Estimated by a model fitted to DFT

{"compound": "tetragonal SrTiO3", "system": "O-site F with an adjacent O vacancy, q = +1", "method": "surrogate r2SCAN", "migration energy [eV]": 1.73}
{"compound": "ZrSiO4", "system": "interstitial Sb atoms carrying total charge +3, zircon-type", "method": "surrogate HSE06", "migration enthalpy [eV]": 1.58}